Rough figures, taken from calculations and perturbed at random

Q: What does approximate HSE06 give for Br on interstitial sites, q = -1 in bulk 2H-WS2 (remark: r2SCAN's barrier changed by -0.40 eV from the smaller supercell to the larger, so it may not be converged in the cell's size)?
A: The kinetic barrier to long-range diffusion (within the (0 0 1) plane) is 1.46 eV.

Q: What does approximate HSE06 give for F on O's site next to O on N's site in Si2N2O (Cmc21)?
A: The ε(+2/0) − E_V is 2.52 eV.

Q: What does approximate HSE06 give for a complex of P substituting for Te and a vacancy left by a missing Cd atom at nearest-neighbour separation in zinc-blende CdTe (F-43m) (remark: the host may rearrange around P_Te–v_Cd(-1); P_Te–v_Cd can rearrange into a lower defect)?
A: The thermodynamic charge transition level (-1/-2) from the valence band is 0.78 eV.

Q: What does approximate HSE06 give for Si substituting for Al with a vacant Al site as its nearest neighbour in zinc-blende AlAs (F-43m) (remark: Si_Al–v_Al can rearrange into a lower defect; v_Al can rearrange into a lower defect)?
A: The binding energy with the Fermi level at the conduction band's bottom is 1.12 eV.

Q: What does approximate HSE06 give for a complex of Ca at a Zr site and Y on the Zr site in monoclinic ZrO2 (P21/c) (remark: the host may rearrange around Ca_Zr–Y_Zr(-1))?
A: The transition level below conduction band (-1/-3) is 3.66 eV.

Q: What does approximate HSE06 give for Hf substituting for Ge next to the Al_Ge substitutional defect in quartz-type GeO2 (remark: the host may rearrange around Al_Ge–Hf_Ge(+1))?
A: The ε(+1/0) above the valence band maximum is 0.71 eV.

Q: What does approximate HSE06 give for N at a site normally held by O paired with the H_i defect at nearest-neighbour distance in wurtzite ZnO (remark: N_O–H_i(+4) may not be converged; the host may rearrange around N_O(+3))?
A: The binding energy of the complex formed via N_O(+3) + H_i(+1) → N_O–H_i(+4) is -0.95 eV.

Q: What does approximate HSE06 give for a complex of C in place of one O atom and Zn in place of one Ga atom in beta-Ga2O3 (C2/m)?
A: The 0/-1 ionization level above the VBM is 2.51 eV.

Q: What does approximate HSE06 give for the first-neighbour pair formed by the F-on-O substitution and the Sb-on-Sn substitution in rutile SnO2?
A: The complex binding energy, F_O(+1) + Sb_Sn(+1) → F_O–Sb_Sn(+2) is -0.84 eV.

Task: estimate the approximate HSE06 result for a nearest-neighbor pair of nitrogen at an arsenic site and an arsenic atom occupying a gallium site in zinc-blende GaAs (F-43m).
Answer: Fermi-level-dependent binding energy at the conduction band's bottom 0.96 eV

Q: What does approximate HSE06 give for the Zr_Y-V_O pair in bixbyite Y2O3?
A: The defect-pair binding energy for Zr_Y(-1) + v_O(-1) → Zr_Y–v_O(-2) is 0.25 eV.

Task: estimate the approximate HSE06 result for a F_O substitution paired with a vacant Mg site in MgO (Fm-3m).
Answer: ε(0/-1) − E_V 0.92 eV

Task: estimate the approximate HSE06 result for the Hf_Al-N_O pair in alpha-Al2O3 (R-3c) (remark: Hf_Al–N_O(+4) may not be converged).
Answer: fixed-charge binding energy for Hf_Al(+1) + N_O(+3) → Hf_Al–N_O(+4) -1.42 eV

Task: estimate the approximate HSE06 result for a complex of S substituting for O and a vacancy left by a missing Si atom at nearest-neighbour separation in α-quartz SiO2 (P3221).
Answer: +2/0 ionization level above the VBM 3.36 eV

Task: estimate the approximate r2SCAN result for the interstitial Au atom carrying total charge -1 in hafnon, HfSiO4.
Answer: migration barrier (along [0 0 1]) 0.03 eV

Task: estimate the approximate HSE06 result for a nearest-neighbor pair of substitutional N on the O sublattice and La substituting for Zr in Hf0.5Zr0.5O2 in hafnia's polar orthorhombic form, with Hf and Zr in alternate (001) planes (remark: La_Zr–N_O(+4) has rearranged away from the named sites; La_Zr–N_O(+4) may not be converged).
Answer: position of the +4/+2 level above the VBM 0.93 eV